At the ML-r²SCAN level, V2Cd4Sb7Pt2O7 (space group P63/mmc) shows an imaginary part of the interband dielectric function at 0.75 eV of 13.0.

According to ML-r²SCAN, Ga2NiAgSn2 (space group Fddd) has an imaginary part of the interband dielectric function at 0.75 eV of 60.

According to ML-r²SCAN, orthorhombic Au1 La2 Pt1 (space group Amm2, #38) has an imaginary part of the interband dielectric function at 0.75 eV of 32.4.

At the ML-r²SCAN level, orthorhombic C4 Fe4 Ge4 Ni4 Sm2 Y3 (space group Immm, #71) shows an imaginary part of the interband dielectric function at 0.75 eV of 34.2.

According to ML-r²SCAN, hexagonal In3 Na2 Rh1 Y3 (space group P6̄2m, #189) has an imaginary part of the interband dielectric function at 0.75 eV of 37.8.

At the ML-r²SCAN level, triclinic Au1 Fe2 Ti1 (space group P1̄, #2) shows an imaginary part of the interband dielectric function at 0.75 eV of 44.3.

According to ML-r²SCAN, hexagonal Ag1 Sr8 Zn15 (space group P6/mmm, #191) has an imaginary part of the interband dielectric function at 0.75 eV of 54.

At the ML-r²SCAN level, hexagonal Ru1 Te3 Zr2 (space group P6₃/mmc, #194) shows an imaginary part of the interband dielectric function at 0.75 eV of 24.6.

At the ML-r²SCAN level, monoclinic Ge2 Mo1 S1 (space group C2/m, #12) shows an imaginary part of the interband dielectric function at 0.75 eV of 11.7.

According to ML-r²SCAN, C4CuAlTe2 (space group Pm) has an imaginary part of the interband dielectric function at 0.75 eV of 3.72.

According to ML-r²SCAN, LaInSnP (space group Pmmm) has an imaginary part of the interband dielectric function at 0.75 eV of 43.9.

According to ML-r²SCAN, hexagonal Os3 Re2 Rh3 Sm2 (space group P6₃/mmc, #194) has an imaginary part of the interband dielectric function at 0.75 eV of 63.

At the ML-r²SCAN level, cubic Ag1 In1 Mg2 (space group Fm3̄m, #225) shows an imaginary part of the interband dielectric function at 0.75 eV of 34.7.

At the ML-r²SCAN level, monoclinic Ca2 Ge4 Ir1 Zr1 (space group Pm, #6) shows an imaginary part of the interband dielectric function at 0.75 eV of 28.4.

According to ML-r²SCAN, trigonal Cu2 Hf2 Rh6 Si6 Sm3 (space group P3m1, #156) has an imaginary part of the interband dielectric function at 0.75 eV of 33.6.

At the ML-r²SCAN level, tetragonal Er1 Ge2 Rh2 (space group I4/mmm, #139) shows an imaginary part of the interband dielectric function at 0.75 eV of 37.8.